Compound & Space group & Case & Functional & Remark & Result \\
\hline
B$_2$Ca$_3$N$_4$ & P2$_1$2$_1$2$_1$, No. 19 & - & ML-r²SCAN & - & static dielectric constant 11.7 \\
BaGaLaSe$_4$ & P2$_1$/m, No. 11 & - & ML-r²SCAN+rVV10 & - & electron effective mass 0.59 electron masses \\
Al$_5$Ni$_5$Pt$_4$ & C2/m, No. 12 & (010) surface & ML-RPBE & - & adsorption energy of NH by RPBE -0.01 eV \\
P$\bar{3}$m1 TiS$_2$(0001) covered by Pm$\bar{3}$m HfIr$_3$(111) & - & - & ML-r²SCAN+rVV10 with HSE06 band edges & this method failed a lab check & electron barrier 0.18 eV \\
scandium & P6$_3$/mmc, No. 194 & (11$\bar{2}$2) surface & ML-r²SCAN+D4 & - & surface energy 1.40 J/m² \\
Cs$_3$O$_4$Pt$_2$ & Cmcm, No. 63 & - & ML-r²SCAN+U & - & hole mass 6.0 m_e \\
amorphous SiO$_2$/HfO$_2$ with a mixed-oxide dipole layer (75% La, 25% Sr) & - & - & ML-r²SCAN & a learned potential made the glass; this method failed a lab check; the HfO2 is largely crystalline & threshold shift -0.815 V \\
erbium vanadate & I4$_1$/a, No. 88 & H interstitial & an ML model of the study of a defect (r²SCAN, against HSE06's band edges) & further charges may be stable & defect's formation energy in mid-gap, under the growth that favours it 0.37 eV \\
dithallium tritelluride & Cmc2$_1$, No. 36 & (011) surface & ML-r²SCAN+rVV10 & - & surface energy 0.29 J/m² \\
P2$_1$/c Pb$_2$O$_3$(10$\bar{1}$) with a R$\bar{3}$m RbHoS$_2$(11$\bar{2}$0) overlayer, fit 2 & - & - & ML-r²SCAN+rVV10 with HSE06 band edges & 4f levels left out & valence offset (film less substrate) 0.56 eV \\
Ba$_2$BiO$_6$Sb & C2/m, No. 12 & (001) surface & ML-r²SCAN & - & surface energy 0.75 J/m² \\
amorphous Se-Ge-Si (26 at.% Ge and 2 at.% Si, balance Se) & - & - & ML-r²SCAN+D3 & a learned potential made the glass & formation energy -0.16 eV/atom \\
monoclinic potassium hexachlorotellurate(IV) & - & - & ML-HSE & - & electronic permittivity 3.16 \\
copper silver sulfide & Cmcm, No. 63 & (010) surface, from the bulk band edges & ML-r²SCAN+rVV10 & - & ionization energy 5.29 eV \\
crystalline AlTaC$_2$/a-Al$_2$O$_3$ & - & - & ML-r²SCAN & a learned potential made the glass & unrelaxed work of separation 1.64 J/m² \\
O$_4$SbTa & Cmc2$_1$, No. 36 & pair of Ta_Sb and Sb_Ta antisite defects, charge: 0 & ML-r²SCAN & - & energy to exchange two nearby atoms 2.87 eV \\
Cu$_2$Pd$_3$Sr$_3$ & Cmcm, No. 63 & - & ML-r²SCAN & - & predicted band gap 0.00 eV \\
Er$_6$Fe$_2$Tl & Immm, No. 71 & (100) surface & ML-r²SCAN & - & work function 2.85 eV \\
N$_5$Sb$_3$Sc$_3$Ti$_{12}$ & P4/mmm, No. 123 & - & ML-r²SCAN & - & plasma frequency 2.34 eV \\
P4$_3$2$_1$2 ZnP$_2$(001)/R$\bar{3}$m RbTmS$_2$(0001) interface & - & - & ML-r²SCAN+rVV10 & this method failed a lab check & work of separation 0.24 J/m² \\
YNiP & P63/mmc & (10-14) surface & ML-r²SCAN & - & work function 3.49 eV \\
F$_4$PbSr & P4/mmm, No. 123 & - & ML-HSE & - & electronic permittivity 2.59 \\
Ga$_6$In$_6$Ti & Immm, No. 71 & - & ML-r²SCAN & - & formation energy 0.03 eV per atom \\
InGaP (In content 68.75%)/Hg$_{0.1875}$Zn$_{0.8125}$S$_{0.5}$Se$_{0.5}$ heterostructure grown on GaAs(001) & - & - & ML-HSE06 + spin-orbit coupling & this method failed a lab check & hole barrier from the first layer into the second 0.50 eV \\